crystalline IrPt on amorphous HfO2 with 7 O/nm² between them by ML-r²SCAN (remark: a learned potential made the glass; this method failed a lab check) -> eWF 6.29 eV
Ta3Ir/ZrO2 gate stack by ML-r²SCAN (remark: a learned potential made the glass; this method failed a lab check) -> eWF 3.95 eV
CrTa/ZrO2 gate stack, with 4.5 O/nm² at the interface by ML-r²SCAN (remark: a learned potential made the glass; this method failed a lab check) -> eWF 4.00 eV
Mn3Ba on amorphous HfO2 by ML-r²SCAN (remark: a learned potential made the glass; this method failed a lab check) -> eWF 3.29 eV
crystalline NbRu/HfSiO4 gate stack, with 4.5 O/nm² at the interface by ML-r²SCAN (remark: a learned potential made the glass; this method failed a lab check) -> eWF 4.68 eV
crystalline Ru3Ti/Al2O3 gate stack by ML-r²SCAN (remark: a learned potential made the glass; this method failed a lab check) -> eWF 4.49 eV
crystalline SiPt/HfSiO4 gate stack by ML-r²SCAN (remark: a learned potential made the glass; this method failed a lab check) -> eWF 4.64 eV
crystalline Mo3Ni on amorphous Al2O3 by ML-r²SCAN (remark: a learned potential made the glass; this method failed a lab check) -> eWF 4.28 eV
CuZn on amorphous SiO2 by ML-r²SCAN (remark: a learned potential made the glass; this method failed a lab check) -> eWF 4.04 eV
largely disordered Cr3Ni/HfO2 gate stack, with 4.5 O/nm² at the interface by ML-r²SCAN (remark: a learned potential made the glass; this method failed a lab check) -> eWF 4.42 eV
BeZr on amorphous SiO2 by ML-r²SCAN (remark: a learned potential made the glass; this method failed a lab check) -> eWF 3.63 eV
AlSi3/HfO2 gate stack, with 4.5 O/nm² at the interface by ML-r²SCAN (remark: a learned potential made the glass; this method failed a lab check) -> eWF 3.63 eV
SiW/Al2O3 gate stack by ML-r²SCAN (remark: a learned potential made the glass; this method failed a lab check) -> eWF 4.17 eV
Mg3Ca on amorphous SiO2 by ML-r²SCAN (remark: a learned potential made the glass; this method failed a lab check) -> eWF 3.08 eV
crystalline OsBeC2/ZrO2 gate stack, with 7 O/nm² at the interface by ML-r²SCAN (remark: a learned potential made the glass; this method failed a lab check) -> eWF 4.16 eV
Mg3Si on amorphous HfSiO4 with 7 O/nm² between them by ML-r²SCAN (remark: a learned potential made the glass; this method failed a lab check) -> eWF 3.66 eV
crystalline Ta3Zn/SiO2 gate stack by ML-r²SCAN (remark: a learned potential made the glass; this method failed a lab check) -> eWF 4.00 eV
crystalline HfMo on amorphous HfSiO4 by ML-r²SCAN (remark: a learned potential made the glass; this method failed a lab check) -> eWF 3.99 eV
Sr3V/ZrO2 gate stack by ML-r²SCAN (remark: a learned potential made the glass; this method failed a lab check) -> eWF 3.55 eV
crystalline Tl3Ni on amorphous SiO2 by ML-r²SCAN (remark: a learned potential made the glass; this method failed a lab check) -> eWF 3.74 eV
largely disordered CoTi/HfO2 gate stack, with 2 O/nm² at the interface by ML-r²SCAN (remark: a learned potential made the glass; this method failed a lab check) -> eWF 3.82 eV
PbSi3 on amorphous HfO2 with 7 O/nm² between them by ML-r²SCAN (remark: a learned potential made the glass; this method failed a lab check) -> eWF 4.07 eV
InSr/Al2O3 gate stack by ML-r²SCAN (remark: a learned potential made the glass; this method failed a lab check) -> eWF 3.28 eV
crystalline MoAlN2/Al2O3 gate stack, with 4.5 O/nm² at the interface by ML-r²SCAN (remark: a learned potential made the glass; this method failed a lab check) -> eWF 4.98 eV